Surrogate-model predictions

According to ML-predicted r2SCAN+rVV10, AgMg(110) on IrO2(101) (rutile structure) (remark: this method has passed no lab check, and failed one on pairs that react) has a work of separation of 2.77 J/m².
According to ML-predicted r2SCAN+rVV10, Ni(001) on ZnAl2O4(001) (spinel structure) (remark: this method failed a lab check: a work of adhesion's change between two substrates) has a work of separation of 1.57 J/m².
According to ML-predicted r2SCAN+rVV10, Pd<sub>2</sub>B(110) (Pnnm) on a V<sub>3</sub>Sn(111) (Pm-3n) substrate has a work of separation of 3.8 J/m².
At the ML-predicted r2SCAN+rVV10 level, Co<sub>2</sub>Al<sub>9</sub>(001) (P2<sub>1</sub>/c) on an Au(100) (Fm-3m) substrate shows a work of separation of 3.13 J/m².
At the ML-predicted r2SCAN+rVV10 level, Fd-3m Ti2C(110) on Fd-3m Fe3O4(110) shows a work of separation of 6.55 J/m².
At the ML-predicted r2SCAN+rVV10 level, TaSi<sub>2</sub>(10-10) (P6<sub>4</sub>22) on a CuAl(001) (C2/m) substrate shows a work of separation of 3.29 J/m².
At the ML-predicted r2SCAN+rVV10 level, Zn(0001) on YB6(111) (calcium hexaboride structure) (remark: this method has passed no lab check, and failed one on pairs that react) shows a work of separation of 1 J/m².
According to ML-predicted r2SCAN+rVV10, OsAl<sub>2</sub>(101) (I4/mmm) on a Li<sub>2</sub>ZrF<sub>6</sub>(10-10) (P-31m) substrate has a work of separation of 0.58 J/m².
According to ML-predicted r2SCAN+rVV10, Cmcm Pd3Te2(010) on P4/nmm LaCuOS(001) (remark: this method failed a lab check: work of separation) has a work of separation of 1.45 J/m².
According to ML-predicted r2SCAN+rVV10, HoRh(111) (Pm-3m) on a TaO<sub>2</sub>(100) (P4<sub>2</sub>/mnm) substrate has a work of separation of 2.2 J/m².
At the ML-predicted r2SCAN+rVV10 level, Pm-3n Cr3Si(111) on Fm-3m PbTe(100) (remark: this method failed a lab check: work of separation) shows a work of separation of 2.29 J/m².
At the ML-predicted r2SCAN+rVV10 level, Re(0001) on BaO-ended BaTiO3(001) (cubic perovskite structure) (remark: this method failed a lab check: a work of adhesion's change between two substrates) shows a work of separation of 0.77 J/m².
According to ML-predicted r2SCAN+rVV10, SiO<sub>2</sub>(101) (P4<sub>1</sub>2<sub>1</sub>2) on a ZnGeP<sub>2</sub>(110) (I-42d) substrate has a work of separation of 1.71 J/m².
According to ML-predicted r2SCAN+rVV10, NbN(10-10) (P-6m2) on a Cu<sub>3</sub>TaTe<sub>4</sub>(110) (P-43m) substrate (remark: this method failed a lab check: work of separation) has a work of separation of 0.6 J/m².
According to ML-predicted r2SCAN+rVV10, TaSb<sub>2</sub>(10-1) (C2/m) on a TaO<sub>2</sub>(100) (P4<sub>2</sub>/mnm) substrate has a work of separation of 0.83 J/m².
According to ML-predicted r2SCAN+rVV10, F-43m AgI(110) on I4/mmm Na3PaF8(110) has a work of separation of 0.16 J/m².
According to ML-predicted r2SCAN+rVV10, TiRu(111) (Pm-3m) on a LaB<sub>6</sub>(111) (Pm-3m) substrate has a work of separation of 3.01 J/m².
According to ML-predicted r2SCAN+rVV10, orthorhombic perovskite-type CaSnO<sub>3</sub>(001) covered by Cd(0001) (remark: this method failed a lab check: a work of adhesion's change between two substrates) has a work of separation of 0.81 J/m².
At the ML-predicted r2SCAN+rVV10 level, Nb<sub>2</sub>GaC(10-10) (P6<sub>3</sub>/mmc) on a ZnS(110) (F-43m) substrate (remark: this method failed a lab check: work of separation) shows a work of separation of 0.77 J/m².
At the ML-predicted r2SCAN+rVV10 level, Hf-terminated orthorhombic perovskite-type SrHfO<sub>3</sub>(010) covered by Ce(111) (remark: this method failed a lab check: a work of adhesion's change between two substrates) shows a work of separation of 1.78 J/m².
According to ML-predicted r2SCAN+rVV10, HfO<sub>2</sub>(001) (baddeleyite type) covered by Fe(110) (remark: this method failed a lab check: a work of adhesion's change between two substrates) has a work of separation of 1.84 J/m².
At the ML-predicted r2SCAN+rVV10 level, YAg(110) (Pm-3m) on a ZnPtF<sub>6</sub>(01-12) (R-3) substrate (remark: this method failed a lab check: work of separation) shows a work of separation of 5.61 J/m².
According to ML-predicted r2SCAN+rVV10, Y<sub>6</sub>WO<sub>12</sub>(11-20) (R-3) on a ZrS<sub>2</sub>(0001) (P-3m1) substrate has a work of separation of 0.48 J/m².
According to ML-predicted r2SCAN+rVV10, Sn(110) (I4<sub>1</sub>/amd) on a Ca<sub>2</sub>Si(001) (Pnma) substrate (remark: this method failed a lab check: work of separation) has a work of separation of 1.52 J/m².